Machine-learning estimates (not simulated directly)

Within ML-r2SCAN+rVV10, cubic SrTe(100)/monoclinic As2Te3(001) is found to have an interfacial dipole energy of -0.40 eV.

Within ML-r2SCAN, Ti2Ge4As4Pd5 in Pm is found to have an imaginary part of the interband dielectric function at 0.75 eV of 34.8.

Sr3MgNpBrClO6 in I4mm was studied in ML-r2SCAN + spin-orbit coupling, where its r²SCAN bandgap including SOC equals 1.41 eV.

Mg4Au2As in R-3m, #166 was studied in ML-r2SCAN, where its spin-orbit-corrected cohesive energy E_coh equals 2.90 eV per atom.

Within ML-r2SCAN+rVV10, Cs2AgAlCl6 in P-3m1, #164 is found to have a cell volume per atom of 27.4 Å^3/atom.

V3Mn2Al in P4mm, #99 was studied in ML-r2SCAN, where its spectral width of the hyperbolic regime equals 0.000 eV.

Within ML-HSE06 + spin-orbit coupling, the interface of AlAs1−xSbx (x = 0.125) with InxGa1−xP (x = 0.5) on GaAs(110) is found to have an estimated bandgap of In0.5Ga0.5P of 1.96 eV.

Within ML-r2SCAN shifted to the HSE06 gap, Rb3Pb2US6 in C2/m, #12 is found to have a threshold energy for direct absorption of 1 per micrometer of 2.79 eV.

WCo3Pd2Se8 in R3m was studied in ML-r2SCAN, where its longitudinal acoustic velocity equals 4.12 km s⁻¹.

La3Pt2B2N3 in I4/mmm, #139 was studied in ML-r2SCAN, where its volume-normalized absorption cross section of a small nanosphere in water (400–700 nm) equals 14.0 μm²/μm³.

CaGdTi4Nb8N2O14 in Pmn2_1, #31 was studied in ML-r2SCAN, where its abs(P(E_F)) equals 19.1 %.

Sr3AuIn in Pmmn, #59 was studied in ML-r2SCAN, where its imaginary part of the interband dielectric function at 2 eV equals 9.9.

Within ML-r2SCAN, Ti6V3BiSb9P in P6_3/mmc, #194 is found to have a B of 83 GPa.

Within ML-r2SCAN, Nb2Te2S in P21/m is found to have a color coordinate L* of 69.5.

Within ML-r2SCAN, NaTlTcF6 in P-31c, #163 is found to have an estimated SOC-corrected band gap of 2.62 eV.

Within ML-r2SCAN+U, Ba2MnO4 in P-42_1c, #114 is found to have a magnetic energy difference ΔE = E_other − E_FM (lowest-energy other order) of -3 meV per magnetic atom.